# ML estimates for known or invented materials (not calculations)

InP<sub>0.75</sub>As<sub>0.25</sub>/Mg<sub>0.375</sub>Hg<sub>0.625</sub>S grown on InP(001) was studied in ML-HSE06 with spin–orbit coupling (remark: this method failed a lab check), where its band offset VBM(InAs<sub>0.25</sub>P<sub>0.75</sub>) − VBM(Hg<sub>0.625</sub>Mg<sub>0.375</sub>S) equals 0.74 eV. In0.5625Ga0.4375P/Al0.75Ga0.25As0.125P0.875 on AlAs0.0625P0.9375(001) was studied in ML-HSE06 with spin–orbit coupling (remark: this method failed a lab check), where its band offset VBM(In<sub>0.5625</sub>Ga<sub>0.4375</sub>P) − VBM(Al<sub>0.75</sub>Ga<sub>0.25</sub>As<sub>0.125</sub>P<sub>0.875</sub>) equals 0.55 eV. Within ML-HSE06 with spin–orbit coupling, InP/Mg<sub>0.4375</sub>Cd<sub>0.5625</sub>S grown on Zn<sub>0.625</sub>Cd<sub>0.375</sub>Se(001) (remark: this method failed a lab check) is found to have a band offset VBM(InP) − VBM(Cd<sub>0.5625</sub>Mg<sub>0.4375</sub>S) of 1.36 eV. GaP<sub>0.125</sub>As<sub>0.875</sub>/Mg<sub>0.4375</sub>Zn<sub>0.5625</sub>S grown on GaAs(001) was studied in ML-HSE06 with spin–orbit coupling (remark: this method failed a lab check), where its band offset VBM(GaAs<sub>0.875</sub>P<sub>0.125</sub>) − VBM(Zn<sub>0.5625</sub>Mg<sub>0.4375</sub>S) equals 1.87 eV.